Estimates for ideal, clean interfaces

Crystal, Functional, Remark, Ideal work of separation [J/m^2]
W(110) on NiGe(210) (MnP structure), surrogate r2SCAN+rVV10, "this method has passed no lab check, and failed one on pairs that react", 3.61
Nb2Se (001)/La2O2Se (0001) junction, surrogate r2SCAN+rVV10, this method failed a lab check: work of separation, 0.95
BaPbO3 (110)/BaMg2As2 (0001) junction, surrogate r2SCAN+rVV10, -, 1.51
InSb (111)A/SnTe (111) junction, surrogate r2SCAN+rVV10, -, 0.63